Rough figures, taken from calculations and perturbed at random

According to approximate r2SCAN, interstitial palladium diffusion in cuprite Cu2O (space group Pn-3m, cubic) (net charge 0) has a three-dimensional migration energy of 0.89 eV.

At the approximate r2SCAN level, interstitial lanthanum diffusion in InP (triply positive) shows a three-dimensional migration energy of 0.62 eV.

At the approximate HSE06 level, interstitial manganese diffusion in rhombohedral YOF (space group R-3m, rhombohedral) (doubly positive, unpaired electrons: 5) (remark: In r2SCAN the search met a form with two or more host atoms on other elements' sites, 2.6 eV under the path's top) shows a migration energy for two-dimensional diffusion in the (0 0 1) plane of 3.46 eV.

At the approximate HSE06 level, F migration by the interstitial mechanism in SiGe (space group F-43m) (ordered zinc-blende, charge -1) shows a three-dimensional migration energy of 1.08 eV.

According to approximate r2SCAN, interstitial hydrogen diffusion in diamond-cubic C (space group Fd-3m, cubic) (singly positive) has a three-dimensional migration energy of 0.09 eV.

At the approximate r2SCAN level, interstitial silver diffusion in rutile TiO2 (space group P42/mnm, tetragonal) (singly positive) shows an Em along [0 0 1] of 1.03 eV.

According to approximate r2SCAN, Br migration by the interstitial mechanism in Si (space group Fd-3m) (diamond-cubic, charge +1) (remark: The program warned of excitonic_instability at the lowest form or on the highest hop, so an electronic state may not be the lowest; At the highest saddle the closed shell isn't the lowest electronic state; If the spin changes on the way, to 2 unpaired electrons, the barrier in r2SCAN in the smaller cell could be as low as 1.60 eV) has a three-dimensional migration energy of 1.74 eV.

At the approximate r2SCAN level, N migration by the vacancy mechanism in AlAs (space group F-43m) (zinc-blende, on As's site, paired with a vacancy of As, charge -1) shows a three-dimensional migration energy of 2.15 eV.

According to approximate r2SCAN, interstitial indium diffusion in zircon-type ZrSiO4 (space group I41/amd, tetragonal) (singly positive) has an Em along [0 0 1] of 0.21 eV.

At the approximate r2SCAN level, Ga migration by the vacancy mechanism in ZnS (space group F-43m) (zinc-blende, on Zn's site, paired with a vacancy of Zn, charge -1) shows a three-dimensional migration energy of 1.86 eV.

At the approximate r2SCAN level, interstitial antimony diffusion in bixbyite Sc2O3 (space group Ia-3, cubic) (net charge +5) (remark: r2SCAN's barrier changed by +0.54 eV from the smaller supercell to the larger, so it may not be converged in the cell's size) shows a three-dimensional migration energy of 3.41 eV.

According to approximate r2SCAN, interstitial magnesium diffusion in ZnTe (doubly positive) has a three-dimensional migration energy of 0.25 eV.

According to approximate r2SCAN, V_Mo-mediated Pd_Mo diffusion in Mo has a three-dimensional migration energy of 1.9 eV.

According to approximate r2SCAN, V_Ni-mediated Cu_Ni diffusion in fluorite-type NiSi2 (space group Fm-3m, cubic) (remark: In r2SCAN the search met a form with two or more host atoms on other elements' sites, 2.9 eV under the path's top) has a three-dimensional migration energy of 2.92 eV.

At the approximate r2SCAN level, interstitial copper diffusion in fluorite-type CaF2 (space group Fm-3m, cubic) (doubly positive, unpaired electrons: 1) shows a three-dimensional migration energy of 2.01 eV.

At the approximate HSE06 level, V_N-mediated S_N diffusion in AlN (doubly positive) (remark: The guest and the vacancy have formal charges of one sign, so they may repel, and be kept together only by the definition) shows a migration energy for two-dimensional diffusion in the (0 0 1) plane of 4.5 eV.

At the approximate r2SCAN level, Cr migration by the vacancy mechanism in Rh (space group Fm-3m) (fcc, on Rh's site, paired with a vacancy of Rh) shows a three-dimensional migration energy of 1.38 eV.

According to approximate r2SCAN, P migration by the interstitial mechanism in Si2N2O (space group Cmc21) (orthorhombic, charge -1) has an Em along [0 0 1] of 1 eV.

According to approximate r2SCAN, Mg migration by the vacancy mechanism in CdTe (space group F-43m) (zinc-blende, on Cd's site, paired with a vacancy of Cd, charge -2) has a three-dimensional migration energy of 1.06 eV.

According to approximate r2SCAN, V_O-mediated N_O diffusion in β-Ga2O3 (space group C2/m, monoclinic) (singly positive) has an Em along [0 1 0] of 2.2 eV.

At the approximate HSE06 level, Y migration by the vacancy mechanism in HfO2 (space group Pca21) (polar orthorhombic, on Hf's site, paired with a vacancy of Hf, charge -5) (remark: The r2SCAN search in the smaller supercell gave a path whose top lies 0.7 eV above this path's highest saddle in that same cell; The guest and the vacancy have formal charges of one sign, so they may repel, and be kept together only by the definition) shows an Em along [0 0 1] of 2.58 eV.

According to approximate HSE06, V_Y-mediated Be_Y diffusion in bixbyite Y2O3 (space group Ia-3, cubic) (net charge -4) (remark: The guest and the vacancy have formal charges of one sign, so they may repel, and be kept together only by the definition) has a three-dimensional migration energy of 2.43 eV.

At the approximate HSE06 level, Ca migration by the interstitial mechanism in SrTiO3 (space group I4/mcm) (tetragonal, charge +2) shows a three-dimensional migration energy of 1 eV.

According to approximate r2SCAN, interstitial manganese diffusion in zinc blende BAs (space group F-43m, cubic) (net charge 0, unpaired electrons: 3) has a three-dimensional migration energy of 2.21 eV.